Learned estimates of DFT results for real and hypothetical materials.

AlN(11−20) (wurtzite type) with a CoAl(110) overlayer by ML-r²SCAN+rVV10 (remark: this method failed a lab check) -> ideal work of separation (W_sep) 2.12 J/m2
HfC(001) (rock salt type) with an Al3Sc(111) overlayer by ML-r²SCAN+rVV10 (remark: this method failed a lab check) -> ideal work of separation (W_sep) 2.13 J/m2
Ni(111) on Nb2C(01−11) (anti-CdI2 structure) by ML-r²SCAN+rVV10 (remark: this method failed a lab check) -> ideal work of separation (W_sep) 4.18 J/m2
V(110) on LaGaO3(010) (orthorhombic perovskite structure) by ML-r²SCAN+rVV10 (remark: this method failed a lab check) -> ideal work of separation (W_sep) 3.71 J/m2